Learned estimates of DFT results for known or invented materials.

Calculations on amorphous Al54La25Y13Hf8 oxynitride with 50% N with ML-r2SCAN+rVV10 (remark: a learned potential made the glass) yield a density of 5.02 g/cm³. With ML-r2SCAN+rVV10, we obtain for amorphous Si35Ge34Hf31 oxide (remark: a learned potential made the glass) a density of 4.72 g/cm³. Calculations on amorphous Zn77W13Ge6Si4 oxide with ML-r2SCAN+rVV10 (remark: a learned potential made the glass) yield a density of 5.73 g/cm³. Calculations on amorphous Nb45Na29K26 oxide with ML-r2SCAN+rVV10 (remark: a learned potential made the glass) yield a density of 3.64 g/cm³. With ML-r2SCAN+rVV10, we obtain for melt-quenched amorphous Si0.88Mg0.12O0.66N0.81 (remark: a learned potential made the glass) a density of 2.81 g/cm³. With ML-r2SCAN+rVV10, we obtain for amorphous Ti75Ta14Sr11 oxide (remark: a learned potential made the glass) a density of 4.72 g/cm³. Calculations on melt-quenched amorphous SiO2-TiO2-B2O3 (28.3 mol% TiO2 and 8.7 mol% B2O3, balance SiO2) with ML-r2SCAN+rVV10 (remark: a learned potential made the glass) yield a density of 2.46 g/cm³. With ML-r2SCAN meta-GGA, we obtain for a-Cu44Al36Co13B7 (remark: a learned potential made the glass) a density of 6.22 g/cm³. Calculations on melt-quenched amorphous Zr0.93Ta0.07O1.02N0.68 with ML-r2SCAN+rVV10 (remark: a learned potential made the glass) yield a density of 5.88 g/cm³. Calculations on amorphous In73Ge27 oxide with ML-r2SCAN+rVV10 (remark: a learned potential made the glass) yield a density of 6.26 g/cm³. Calculations on melt-quenched amorphous Al0.48Si0.33Zr0.19O1.48N0.18 with ML-r2SCAN+rVV10 (remark: a learned potential made the glass) yield a density of 3.41 g/cm³. With ML-r2SCAN meta-GGA, we obtain for a-Fe60Ni21Zr12C7 (remark: a learned potential made the glass) a density of 7.65 g/cm³.